Estimates, from a fitted model

# ML-estimated elastic constant C12 [GPa]; ML-estimated θ_D [K]; ML-estimated thermal conductivity [W/(m K)]; ML-estimated volume per atom [Å³]; ML-estimated polycrystalline bulk modulus [GPa]
intermetallic LuAg: 63, 214, 43.3, 22.1, 82
Zn0.74Fe0.18Mg0.04Ba0.04Al2O4: 160, 727, 6.4, 9.67, 207
zinc hydride (ZnH2): 20, 326, 5.01, 11.14, 23.2
VCo0.95Sb0.05Ni: 170, 451, 19.5, 11.77, 201
intermetallic ZrTi4Pt3: 130, 267, 7.6, 16.60, 182
calcium magnesium niobium oxide (CaMg0.12Nb0.88O3): 100, 540, 2.33, 12.21, 149
LiHoO2: 73, 423, 4.90, 12.88, 108
KCl0.35Br0.65 (Fm-3m): 6.8, 187, 2.93, 34.2, 16.6
molybdenum germanide (Mo3Ge7): 90, 506, 8.6, 15.54, 163
CeSn5Rh: 48, 227, 14.6, 24.2, 80
intermetallic Ti1.4Ni0.6: 110, 366, 3.01, 15.05, 138
strontium lithium thallium fluoride (Sr3Li3TlF10): 38, 357, 1.48, 13.24, 63
Al0.78Sn0.22: 52, 303, 88, 19.20, 68
intermetallic Ni3.0096Ir0.0304Al0.88Ta0.08: 150, 460, 20.3, 11.47, 185
beryllium platinum fluoride (BePt0.16F1.84): 22, 373, 3.64, 11.50, 35.9
intermetallic Ag0.0023Pt0.9977: 250, 239, 71, 15.12, 288